Sb/Cd2SeTe(110) interface / ML-r²SCAN / interface energy 0.52 J/m2
rhombohedral NaTmS2(0001) contacted by MAX-phase V2GaC(0001) / ML-r²SCAN+rVV10 with HSE06 band edges (remark: this method failed a lab check; 4f levels left out) / electron barrier height 2.50 eV
KRh(CO3)2 (space group R-3) / ML-r²SCAN / hole effective mass m_p* 5.6 m₀
Mg7Zr6Pd6Pt9 (space group Pmmn), neutral Pt vacancy, Pt-rich / ML-r²SCAN / formation energy 1.45 eV
(SnO2)0.603(Al2O3)0.282(SiO2)0.115 glass / ML-r²SCAN+rVV10 (remark: a learned potential made the glass) / mass density ρ_m 4.99 g cm⁻³
dibromine trioxide (space group P2_12_12_1) / ML-r²SCAN+rVV10 / hole effective mass m_p* 3.13 m₀
β-Al1.25In0.25Ga0.5O3/β-Al0.75In0.25GaO3 on β-Al0.5Ga1.5O3(001) / an ML model of a dielectric-dependent hybrid + spin-orbit coupling (remark: this method failed a lab check) / VBM of β-Al1.25In0.25Ga0.5O3 relative to β-Al0.75In0.25GaO3 -0.19 eV
LaY4CoO9 (space group Pbca) / ML-r²SCAN / formation energy per atom -3.39 eV/atom
Co13Al11 (space group P4/mmm) / ML-r²SCAN / formation energy per atom -0.48 eV/atom
SrMn(SO4)2 (space group C2/m) / ML-r²SCAN+U (remark: without LO-TO splitting) / highest phonon wavenumber at q = 0 (without LO–TO splitting) 1227 1/cm
LaPtSn3 (space group Cmmm), (1 1 0) facet / ML-r²SCAN / specific surface energy 0.83 J/m2
glassy Cu48Y27P25 / ML-r²SCAN (remark: a learned potential made the glass) / mass density ρ_m 6.02 g cm⁻³
Au in the Ni matrix (T = 900 K) / ML-r²SCAN / Gibbs energy of GB segregation -0.59 eV
Pd2Pt3Ga2 (space group Ibam), (1 3 0) facet / ML-r²SCAN / specific surface energy 1.49 J/m2
Fe6Si3Te3Se8O3 (space group P21/c) / ML-r²SCAN+D4 / compression modulus 25.5 GPa
Sc4MnGaB3Pd (space group P-1) / ML-r²SCAN / predicted energy gap 0.00 eV
Sr3Ca9Al4As12 (space group P4_2/m) / ML-r²SCAN / m_e* 0.68 m₀
Hf4SnN2 (space group C2/m), (3 1 -1) facet / an ML model of the study of adsorption in HSE06 (starting from r²SCAN's structures) / E_ads(H) from HSE06 -1.06 eV
Pd3Mg2P (space group P4132), (110) surface / an ML model of the study of adsorption in HSE06+D4 (starting from r²SCAN's structures) / adsorption energy of hydrogen from HSE06 with the D4 dispersion correction -0.58 eV
Tl3Bi4Sb3W8O36 (space group P-1) / ML-r²SCAN / optical dielectric constant 4.89
stack with a mixed oxide of strontium (50%) and zirconium (50%) between amorphous SiO2 and amorphous HfO2 / ML-r²SCAN (remark: a learned potential made the glass; this method failed a lab check; the HfO2 is largely crystalline) / Vth change -0.695 V
Al5Sb3Te3 (space group I2_12_12_1) / ML-r²SCAN+rVV10 / predicted energy gap 1.45 eV
P-43m Cu3TaSe4(110) on P-1 HfZrO4(110) [baddeleyite (110)] / ML-r²SCAN+rVV10 (remark: this method failed a lab check) / W_sep 0.92 J/m2
Ba2SrGe2O7 (space group R-3m) / ML-r²SCAN / predicted energy gap 4.11 eV